Machine-learning estimates, not calculations

4H-SiC, first-neighbour pair formed by the Te_Si substitutional defect and interstitial Cl by ML-estimated HSE06 -> binding energy (positive if they attract) (Te_Si(0) + Cl_i(-1) → Te_Si–Cl_i(-1)) 0.71 eV